Crystal & Symmetry & Functional & Bulk modulus [GPa] \\
\hline
SnNd₄La₆Li₃Sb₉ & P4̄2m, No. 111 & ML-r²SCAN & 57 \\
Ba7SrLa16Cu8O40 & P21/c & ML-r²SCAN & 113 \\